formula & theory & remark & mass density ρ$_m$ [g cm⁻³] \\
\hline
melt-quenched amorphous Y$_{0.48}$Hf$_{0.32}$Al$_{0.2}$O$_{1.66}$ & ML-r2SCAN+rVV10 & a learned potential made the glass & 6.3 \\